Surrogate-model predictions

Calculations on Lu on C's site next to a vacancy of Si in 3C-SiC (F-43m) with surrogate HSE06 (remark: shallow levels aren't counted) yield a transition level below conduction band (+1/0) of 0.79 eV. Calculations on Hf on La's site next to interstitial Ni in hexagonal La2O3 with surrogate HSE06 (remark: shallow levels aren't counted) yield a +1/-1 level below the conduction band minimum of 0.53 eV.